Estimates, from a fitted model

# ML-estimated static dielectric constant; ML-estimated room-temperature thermal conductivity [W/(cm K)]; ML-estimated volume modulus [gigapascals]
calcium copper tin oxide Ca2CuSn2O7, 14 0.0350 133
tristrontium diantimonide (Sr3Sb2), 17 0.0131 34.6
Sb0.3Ta0.7F3.1, 11 0.0125 19.3
Pr2O2.98Se0.02, 24 0.0296 134
P4/nmm InAsCdO, 22 0.0342 74
bismuth yttrium vanadium oxide Bi0.21Y0.79VO4, 16 0.0361 129
calcium lanthanum gallium oxide CaLaGa3O7, 13 0.0280 110
TaTiBO6, 37 0.0482 160
Li2ZrAl1.85Ga0.15O6, 12 0.0300 119
LaGeTaO6, 28 0.0298 141
LiBrO3, 6.6 0.0143 30.4
samarium yttrium vanadium oxide Sm2Y2V2O11, 14 0.0292 120
BaYZn3AlO7, 11 0.0316 120
NaZnTaO4, 14 0.0214 100
cesium tin arsenide Cs5SnAs3, 11 0.0053 15.5
lutetium bromide (LuBr3), 6.7 0.0148 17.7
CaGdBO4, 12 0.0347 122
calcium gallium lanthanum oxide Ca4Ga3LaO10, 14 0.0219 111
ytterbium gallium oxide Yb3GaO6, 14 0.0424 162
silver platinum bromide Ag2PtBr4, 9 0.00393 21.5
Sr4SbPO, 24 0.0116 49.4
Y2O2CN2, 10 0.068 124
Tl2ZnO4, 15 0.0391 149
K3NiSe2, 7.9 0.0125 21.1